| compound | symmetry | system | functional | energy cost of swapping two nearby atoms [eV] |
|---|---|---|---|---|
| Zr5CuZn4 | P4/mmm | Zr and Cu on each other's sites, charge: 0 | ML-DFT-r2SCAN | 1.47 |
| TiNb14Sn | P4/mmm | Ti and Nb on each other's sites, charge: 0 | ML-DFT-r2SCAN | -0.32 |
| Cu2NbSe4 | P-42m | Nb and Se on each other's sites, charge: 0 | ML-DFT-r2SCAN | 5.27 |
| W2Si3 | P-4c2 | Si/W site exchange, charge: 0 | ML-DFT-r2SCAN | 3.97 |
| Y6RhO12 | R-3 | Rh/Y site exchange, charge: 0 | ML-DFT-r2SCAN | 1.98 |
| Zn2Mn3YS8 | C2/m | Mn/Y site exchange, charge: 0 | ML-DFT-r2SCAN | 0.03 |
| Ta4V9S30 | C2/m | V/S site exchange, charge: 0 | ML-DFT-r2SCAN | 3.34 |
| LaScAg8Sn5Ir | P4/mmm | Sn/Ir site exchange, charge: 0 | ML-DFT-r2SCAN | 1.21 |
| CsCo2P2 | I4/mmm | Co/Cs site exchange, charge: 0 | ML-DFT-r2SCAN | 5.76 |
| Y2In | P42/mnm | In and Y on each other's sites, charge: 0 | ML-DFT-r2SCAN | 1.86 |
| CaLiGa2 | Cmcm | Ga/Li site exchange, charge: 0 | ML-DFT-r2SCAN | 0.79 |
| Ti4Au3N | R-3m | Au and N on each other's sites, charge: 0 | ML-DFT-r2SCAN | 2.24 |
| Cu4Si3 | I-4m2 | Cu/Si site exchange, charge: 0 | ML-DFT-r2SCAN | 0.58 |
| Ba3Sn2B6O16 | P-1 | B/Sn site exchange, charge: 0 | ML-DFT-r2SCAN | 2.35 |
| Y2Sn3Ge5 | Ibam | Ge and Sn on each other's sites, charge: 0 | ML-DFT-r2SCAN | -0.06 |
| NiTiF6 | Pmm2 | Ni and Ti on each other's sites, charge: 0 | ML-r2SCAN+U | 1.34 |
| Hf3PdP | Pmna | Hf/Pd site exchange, charge: 0 | ML-DFT-r2SCAN | 2.50 |
| Mo6Fe6C | Fd-3m | Fe and Mo on each other's sites, charge: 0 | ML-DFT-r2SCAN | 0.70 |
| Cu2Rh | I4/mmm | Rh and Cu on each other's sites, charge: 0 | ML-DFT-r2SCAN | 0.18 |
| ZrMnSi2 | Immm | Mn/Si site exchange, charge: 0 | ML-DFT-r2SCAN | 2.13 |
| Zr3Pt | Pm-3n | Pt and Zr on each other's sites, charge: 0 | ML-DFT-r2SCAN | 1.59 |
| In5Sn3Mo10P12 | P3m1 | Sn and In on each other's sites, charge: 0 | ML-DFT-r2SCAN | 0.04 |
| C8H12N2O6 | P21/c | C and H on each other's sites, charge: 0 | ML-DFT-r2SCAN | 1.44 |
| Ba2Re3As3 | P-6m2 | As/Re site exchange, charge: 0 | ML-DFT-r2SCAN | 4.24 |
| Nb8CdCu3O24 | C2/m | Cu/Nb site exchange, charge: 0 | ML-DFT-r2SCAN | 1.56 |
| barium orthostannate | P1 | Sn/Ba site exchange, charge: 0 | ML-DFT-r2SCAN | 3.75 |
| Ag2MgSiS4 | I-4 | Ag/Mg site exchange, charge: 0 | ML-DFT-r2SCAN | 0.45 |
| FeNi5Ge2 | I41/amd | Ni/Fe site exchange, charge: 0 | ML-DFT-r2SCAN | 0.24 |
| Ca3Au3Zn | C2/m | Au/Ca site exchange, charge: 0 | ML-DFT-r2SCAN | 2.02 |
| Y2ZnGe2 | P4/mbm | Zn/Y site exchange, charge: 0 | ML-DFT-r2SCAN | 2.85 |
| BaMgSn | Pnma | Mg/Ba site exchange, charge: 0 | ML-DFT-r2SCAN | 1.71 |
| TiTa2Rh | P4mm | Ta and Rh on each other's sites, charge: 0 | ML-DFT-r2SCAN | 0.87 |